Estimates, from a fitted model

For each compound: ML-estimated melting temperature [K]; ML-estimated modulus of compression [GPa]; ML-estimated volume per atom [Å³]; ML-estimated thermal conductivity k [W m⁻¹ K⁻¹]
manganese carbide MnC2 (P6/mmm), 1403 134 9.82 29.2
potassium rubidium indium chloride KRb2InCl6, 944 16.8 30.8 0.84
AlTlFePSe5, 992 28.6 26.0 1.05
potassium iron thallium chloride K2Fe3Tl2Cl17, 570 15.7 26.7 0.93
chromium silver tin sulfide Cr2Ag2SnS6, 1204 69 19.18 0.82
Cs2SeI6, 714 12.3 42.6 0.416
Rb5Ge2AgTe7, 874 14.3 38.6 0.432
NiPd3 intermetallic, 1603 186 13.90 84
Sc7Cu10, 1146 97 16.05 30.5
Cs2Sn(AsS3)2, 793 18.7 28.9 0.77
Mo1.56Hf0.5S3 (P21/m), 1743 106 17.31 2.99
gallium copper bromide GaCuBr4, 563 16.8 29.2 0.91
Li3YI6, 825 15.2 33.2 0.58
KSeHfN, 1655 76 20.0 3.33
CsDy2Br7, 993 14.2 35.3 0.478
barium cerium tungsten oxide Ba8Ce2W4O23, 1953 94 15.23 1.53
cobalt tin phosphide CoSnP2 (I-42d), 1095 109 17.42 12.8
vanadium germanide VGe2 (P63/mmc), 1431 132 14.91 9.6
cadmium bromide CdBr, 699 21.2 29.2 1.11
Ca0.2Li0.8 intermetallic, 482 13.0 26.3 63
LuC2Rh, 1948 187 12.38 17.1
Ca5Rh2 intermetallic, 974 37.8 28.3 20.0
manganese cadmium oxide Mn3CdO4, 1749 139 11.67 4.92
chromium indium nickel oxide CrIn2Ni4O5, 1527 159 11.44 5.7